Estimated by a model fitted to DFT

* CoAl(110) [Pm-3m]/HfPdSn(110) [F-43m]: ML-predicted r2SCAN+rVV10 (remark: this method failed a lab check: work of separation) ideal work of separation (W_sep) 3.22 J m-2
* Pd(100) [Fm-3m]/CdS(100) [F-43m]: ML-predicted r2SCAN+rVV10 (remark: this method failed a lab check: work of separation) ideal work of separation (W_sep) 2.42 J m-2
* PaIr₃(100) [Pm-3m]/RuO₂(110) [P4₂/mnm]: ML-predicted r2SCAN+rVV10 ideal work of separation (W_sep) 3.51 J m-2
* NiCl₂(0001) [R-3m]/Cu₂CdSnTe₄(101) [I-42m]: ML-predicted r2SCAN+rVV10 ideal work of separation (W_sep) 0.21 J m-2
* Pnnm Ti2Se(110) on F-43m NdPdBi(110): ML-predicted r2SCAN+rVV10 (remark: this method failed a lab check: work of separation) ideal work of separation (W_sep) 2.19 J m-2
* Ti₂O(10-10) [P-3m1]/K₂Te(111) [Fm-3m]: ML-predicted r2SCAN+rVV10 (remark: this method failed a lab check: work of separation) ideal work of separation (W_sep) 1 J m-2
* P6/mmm LaCu2(10-11) on I41md NbAs(103): ML-predicted r2SCAN+rVV10 ideal work of separation (W_sep) 2.23 J m-2
* YCu₅(10-10) [P6/mmm]/Pt(100) [Fm-3m]: ML-predicted r2SCAN+rVV10 ideal work of separation (W_sep) 4.92 J m-2
* Fm-3m Cu(100) on P-3m1 SiTe2(0001): ML-predicted r2SCAN+rVV10 ideal work of separation (W_sep) 1.65 J m-2
* BaMoO₃(110) [Pm-3m]/LaFeO₃(100) [Pnma]: ML-predicted r2SCAN+rVV10 (remark: this method failed a lab check: work of separation) ideal work of separation (W_sep) 3.01 J m-2
* NbIr(101) [P4/mmm]/TaS₂(0001) [P6₃/mmc]: ML-predicted r2SCAN+rVV10 ideal work of separation (W_sep) 2.64 J m-2
* Pn-3m SiC2N4(100) on Fm-3m PbSe(100): ML-predicted r2SCAN+rVV10 ideal work of separation (W_sep) 0.48 J m-2
* HfSiS(001) [P4/nmm]/Ta₂GaC(0001) [P6₃/mmc]: ML-predicted r2SCAN+rVV10 ideal work of separation (W_sep) 2.39 J m-2
* R-3c Al2O3(01-12) on R-3m MgCN2(01-12): ML-predicted r2SCAN+rVV10 ideal work of separation (W_sep) 0.95 J m-2
* Ir₄Si₅(001) [P2₁/m]/Ba₂CaWO₆(110) [I4/m]: ML-predicted r2SCAN+rVV10 (remark: this method failed a lab check: work of separation) ideal work of separation (W_sep) 1.81 J m-2
* Bi(0001) deposited on GeO₂(100) (rutile structure): ML-predicted r2SCAN+rVV10 (remark: this method failed a lab check: a work of adhesion's change between two substrates) separation work 0.34 J m-2
* Pd₃Sn(110) [Pm-3m]/K₃P(10-10) [P6₃/mmc]: ML-predicted r2SCAN+rVV10 (remark: this method failed a lab check: work of separation) ideal work of separation (W_sep) 1.28 J m-2
* NdS₂(100) [P2₁/c]/Sc₂Te₃(001) [Fddd]: ML-predicted r2SCAN+rVV10 ideal work of separation (W_sep) 0.73 J m-2
* Fd-3m Ti2C(110) on P-62m NaO(10-10): ML-predicted r2SCAN+rVV10 (remark: this method failed a lab check: work of separation) ideal work of separation (W_sep) 3.31 J m-2
* MgBe₂N₂(0001) [P-3m1]/K₂Te(111) [Fm-3m]: ML-predicted r2SCAN+rVV10 ideal work of separation (W_sep) 0.29 J m-2
* ThSe(100) [Fm-3m]/LiH(100) [Fm-3m]: ML-predicted r2SCAN+rVV10 (remark: this method failed a lab check: work of separation) ideal work of separation (W_sep) 0.34 J m-2
* Fm-3m TaC(100) on Im-3m Mo(111): ML-predicted r2SCAN+rVV10 ideal work of separation (W_sep) 3.26 J m-2
* Fm-3m La(111) on P6/mmm MgB2(10-11): ML-predicted r2SCAN+rVV10 ideal work of separation (W_sep) 2.4 J m-2
* YbIn(100) [Pm-3m]/Rb₂HgO₂(001) [I4/mmm]: ML-predicted r2SCAN+rVV10 (remark: this method failed a lab check: work of separation) ideal work of separation (W_sep) 0.7 J m-2
* TmTl(111) [Pm-3m]/AgAlTe₂(110) [I-42d]: ML-predicted r2SCAN+rVV10 (remark: this method failed a lab check: work of separation) ideal work of separation (W_sep) 1.62 J m-2
* Fm-3m Th(100) on P213 RhSi(100): ML-predicted r2SCAN+rVV10 ideal work of separation (W_sep) 3.23 J m-2
* Gd₂BiO₂(101) [I4/mmm]/BiOF(001) [P4/nmm]: ML-predicted r2SCAN+rVV10 (remark: this method failed a lab check: work of separation) ideal work of separation (W_sep) 1.12 J m-2
* Sr₂NI(0001) [R-3m]/Bi₄O₇(010) [P-1]: ML-predicted r2SCAN+rVV10 ideal work of separation (W_sep) 0.2 J m-2
* LaZn₅(10-10) [P6/mmm]/Si(100) [Fd-3m]: ML-predicted r2SCAN+rVV10 (remark: this method failed a lab check: work of separation) ideal work of separation (W_sep) 2.34 J m-2
* In(101) on CaMoO4(112) (scheelite structure): ML-predicted r2SCAN+rVV10 (remark: this method failed a lab check: a work of adhesion's change between two substrates) separation work 0.42 J m-2
* Co(111) [Fm-3m]/Xe(110) [Fm-3m]: ML-predicted r2SCAN+rVV10 (remark: this method failed a lab check: work of separation) ideal work of separation (W_sep) 0.28 J m-2
* ZnSe(111)A [F-43m]/KDyS₂(0001) [R-3m]: ML-predicted r2SCAN+rVV10 ideal work of separation (W_sep) 0.35 J m-2